Properties predicted by machine learning (not simulated directly).

[ML-r²SCAN] CaAgP (space group Pnma): ε(0) = 23
[ML-r²SCAN+rVV10 with HSE06 band edges] P6/mmm TiB2(10-12) on Pnnm CaBr2(010) (remark: this method failed a lab check): n-type barrier height = 2.1 eV